Machine-learning estimates, not calculations

compound; theory; remark; result
Pm-3m PrMg(100) on Pm-3m Rb3AuO(100); surrogate r²SCAN+rVV10; this method failed a lab check: work of separation; interface separation energy 0.98 J/m2
Fm-3m Ag(111) on P4/nmm PrOBr(001); surrogate r²SCAN+rVV10; this method failed a lab check: work of separation; interface separation energy 0.38 J/m2
RbLaSe2(10-14) [R-3m] covered by ScPdSb(110) [F-43m]; surrogate r²SCAN+rVV10; -; interface separation energy 0.8 J/m2
BaWO4(001) [I41/a] covered by Re(0001) [P63/mmc]; surrogate r²SCAN+rVV10; this method failed a lab check: work of separation; interface separation energy 0.89 J/m2
P213 RhSi(110) on I-42d CdSnP2(110); surrogate r²SCAN+rVV10; this method failed a lab check: work of separation; interface separation energy 1.56 J/m2
SrN6(113) [Fddd] covered by Co2FeSi(110) [Fm-3m]; surrogate r²SCAN+rVV10; this method failed a lab check: work of separation; interface separation energy 0.75 J/m2
CuAu(101)/S-ended Ti2SC(0001) (211 MAX type) interface; surrogate r²SCAN+rVV10; this method has passed no lab check, and failed one on pairs that react; work of interfacial separation per unit area 1.46 J/m2
Mo3Ge(100) [Pm-3n] covered by Hf3Si2(100) [P4/mbm]; surrogate r²SCAN+rVV10; -; interface separation energy 4.26 J/m2
C(110) [Fd-3m] covered by NdSe(100) [Fm-3m]; surrogate r²SCAN+rVV10; this method failed a lab check: work of separation; interface separation energy 2.37 J/m2
LaCu2(0001) [P6/mmm] covered by NdCd(100) [Pm-3m]; surrogate r²SCAN+rVV10; -; interface separation energy 2.61 J/m2
Cr3Si(110) [Pm-3n] covered by HgPo(110) [Fm-3m]; surrogate r²SCAN+rVV10; -; interface separation energy 3.29 J/m2
TbZn(110) [Pm-3m] covered by TiAl3(001) [I4/mmm]; surrogate r²SCAN+rVV10; -; interface separation energy 2.72 J/m2
SrAl4O7(001) [C2/c] covered by ZrRu(110) [Pm-3m]; surrogate r²SCAN+rVV10; this method failed a lab check: work of separation; interface separation energy 2.37 J/m2
ZrSi2(001) [Cmcm] covered by TiAl3(001) [I4/mmm]; surrogate r²SCAN+rVV10; -; interface separation energy 3.15 J/m2
Ir(111)/NbO(110) (niobium monoxide type) interface; surrogate r²SCAN+rVV10; this method has passed no lab check, and failed one on pairs that react; work of interfacial separation per unit area 3.74 J/m2
KBr(110) [Fm-3m] covered by SrNb2O6(010) [P21/c]; surrogate r²SCAN+rVV10; -; interface separation energy 0.54 J/m2
P63/mmc Mo2GaC(0001) on P-6m2 TaN(10-10); surrogate r²SCAN+rVV10; -; interface separation energy 3.8 J/m2
ZnGeN2(100) [Pna21] covered by CaTi2O4(010) [Cmcm]; surrogate r²SCAN+rVV10; this method failed a lab check: work of separation; interface separation energy 2.42 J/m2
CuAu3(111) [Pm-3m] covered by MoP2(010) [Cmc21]; surrogate r²SCAN+rVV10; -; interface separation energy 1.74 J/m2
HfTe2(0001) [P-3m1] covered by ZrIr3(110) [Pm-3m]; surrogate r²SCAN+rVV10; -; interface separation energy 1.8 J/m2
Ti2InN(10-10) [P63/mmc] covered by YbHg(110) [Pm-3m]; surrogate r²SCAN+rVV10; -; interface separation energy 1.63 J/m2
Pm-3m TaIr3(100) on P63/mmc Zr(10-10); surrogate r²SCAN+rVV10; -; interface separation energy 5.91 J/m2
P4/mmm MnGa(001) on P63/mmc La(0001); surrogate r²SCAN+rVV10; -; interface separation energy 2.67 J/m2
Ag2BaSnS4(001) [I222] covered by GdSb(100) [Fm-3m]; surrogate r²SCAN+rVV10; this method failed a lab check: work of separation; interface separation energy 0.77 J/m2
GeSe(100) [Pnma] covered by BaAg2(011) [Imma]; surrogate r²SCAN+rVV10; this method failed a lab check: work of separation; interface separation energy 0.84 J/m2
Nb2Se3(10-1) [P21/m] covered by SrNbO3(100) [Pnma]; surrogate r²SCAN+rVV10; -; interface separation energy 1.33 J/m2
V3B2(110) [P4/mbm] covered by Au(110) [Fm-3m]; surrogate r²SCAN+rVV10; -; interface separation energy 4.35 J/m2
I4/mmm SnF4(001) on Pnma BaCl2(100); surrogate r²SCAN+rVV10; -; interface separation energy 0.21 J/m2
Ni3Ge(111) [Pm-3m] covered by Ru(10-11) [P63/mmc]; surrogate r²SCAN+rVV10; -; interface separation energy 4.52 J/m2
LaInO3(001) [Pnma] covered by InAs(110) [F-43m]; surrogate r²SCAN+rVV10; -; interface separation energy 1.29 J/m2
Rb2S(110) [Fm-3m] covered by MgF2(100) [P42/mnm]; surrogate r²SCAN+rVV10; -; interface separation energy 0.54 J/m2
P-6m2 InSe(0001) on P63mc CdS(10-10); surrogate r²SCAN+rVV10; -; interface separation energy 0.31 J/m2